Calculated results with some random noise added

approximate HSE06 run on o-HfO2 (space group Pca21), complex of a Sc_Hf substitution and Ta in place of one Hf atom finished: thermodynamic -1/-2 level above the valence band = 5.77 eV